Estimates, from a fitted model

Columns: ML-estimated band gap [electron volts]; ML-estimated bulk modulus [gigapascals]
BaCs2GeS4 = 3.68, 23
AsSbS3 = 1.94, 22
RbLa0.06Ni0.94Cl3 = 3.32, 23
Al0.33In0.67N = 2.14, 150
K0.6Rb0.4YS2 = 3.92, 47
Gd2O2.94Te0.06 = 5.07, 130
Na0.98Li0.02Sb = 0.81, 21
Al2Tl8Te3Cl26 = 2.90, 16